Estimates, from a fitted model

Columns: ML-estimated bulk modulus [GPa]; ML-estimated formation enthalpy [eV/atom]; ML-estimated elastic modulus [GPa]; ML-estimated Debye temperature [K]
NaCuSe3 (Pnma), 31.1, -0.47, 31.1, 190
KH9C2SBr4O3, 11.2, -0.74, 14.7, 190
NH4As4O6Cl, 25.0, -0.98, 35.0, 270
NbBe12, 134, -0.16, 319, 990
Si2KInO6 (C2/c), 91, -2.74, 130, 510
Cd0.59Mg0.41, 45.4, -0.09, 57, 240
CaCr10O15, 216, -2.44, 263, 680
Co3N (tricobalt nitride), 207, 0.03, 207, 430
La2InO2 (I4/mmm), 64, -2.65, 73, 240
FePS4·H2S, 22.3, -0.38, 33.9, 260
Mn3S4, 54, -0.85, 68, 320
YGdO3, 144, -3.86, 185, 440
Ba2SI2O3, 30.0, -2.25, 33.6, 180
Fe9Co, 157, -0.02, 200, 440
Al4GeC4, 167, -0.15, 254, 720
VRhP, 206, -0.80, 256, 460
ScSnTe, 59, -0.94, 90, 250
MnH2SeN5, 23.2, 0.18, 30.2, 270
Cd(CeSn)2, 61, -0.70, 81, 210
Be0.01Cr0.99Cl3, 21.2, -1.44, 38.6, 260
Sn0.69Co0.31O2, 188, -1.65, 224, 500
Ga0.05P0.95, 29.7, -0.07, 52, 350
KZr3CdTe14, 26.7, -0.67, 36.4, 170
CaReH9, 29.4, -0.20, 50, 370